- SbOs on amorphous SiO2: ML-r2SCAN (remark: a learned potential made the glass) unrelaxed work of adhesion 0.04 J/m^2